Surrogate-model predictions for known or invented materials.

When potassium sodium sulfide (KNaS) [P4/nmm, No. 129] is calculated with ML-r2SCAN and r2SCAN+rVV10, the birefringence is 0.017.
When Ba9V4Sb2O24 [P-3m1, No. 164] is calculated with ML-r2SCAN, of the electrons alone, at long wavelengths, the birefringence is 0.038.
When NaErTe2O8 [P2/c, No. 13] is calculated with ML-hybrid DFT (HSE06), the birefringence is 0.114.
We ran ML-r2SCAN and r2SCAN+rVV10 on intermetallic NaSrBi [P-62m, No. 189] and found that its birefringence is 0.029.
When calcium cadmium sulfide (Ca2CdS3) [Pnma, No. 62] is calculated with ML-hybrid DFT (HSE06), the birefringence is 0.034.
We ran ML-DFT (r2SCAN) on Hf2O(VO4)2 [Cmce, No. 64] and found that its birefringence is 0.111.
We ran ML-r2SCAN0, of the electrons alone, at long wavelengths on copper scandium oxide (CuSc3O5) [C2/c, No. 15] and found that its birefringence is 0.069.
We ran ML-r2SCAN+rVV10 and HSE06 on C17H15NO5 [P-1] and found that its birefringence is 0.368.
We ran ML-r2SCAN, of the electrons alone, at long wavelengths on Sr2(GaO3)(OH) [P21, No. 4] and found that its birefringence is 0.020.
We ran ML-hybrid DFT (HSE06) on barium magnesium manganese telluride (BaMgMnTe3) [P21/m, No. 11] and found that its birefringence is 0.087.
When Sr3TeSe2 [P-3m1, No. 164] is calculated with ML-hybrid DFT (HSE06), the birefringence is 0.004.
We ran ML-hybrid DFT (HSE06) on Hg3O(SO4)2 [Cmcm, No. 63] and found that its birefringence is 0.106.
When sodium neodymium sulfide (NaNdS2) [R-3m, No. 166] is calculated with ML-hybrid DFT (HSE06), the birefringence is 0.260.
When C12H14N2OS [P-1, No. 2] is calculated with ML-hybrid DFT (HSE06), the birefringence is 0.277.
When Mg3Pt4(I2H4)2(OH)2S8 [P-1, No. 2] is calculated with ML-r2SCAN+rVV10 and PBEsol+U, the birefringence is 0.452.
We ran ML-r2SCAN+U and HSE06 on ScCsO4 [C2/m] and found that its birefringence is 0.150.